# Approximate values from a learned model for possibly hypothetical materials

1. amorphous Si56As25La19 oxide: ML-r²SCAN+rVV10 (remark: a learned potential made the glass) tensile modulus 60 GPa
2. amorphous Zr0.87Si0.13O2: ML-r²SCAN+rVV10 (remark: a learned potential made the glass) tensile modulus 130 GPa